Machine-learning estimates for known or invented materials (not first-principles results):

With ML-r2SCAN, we obtain for TaSn₂ deposited on diamond (110) an energy per unit interface area of 3.92 J/m². Calculations on Rh₂Si deposited on GaN (0001) with ML-r2SCAN yield an energy per unit interface area of 1.77 J/m².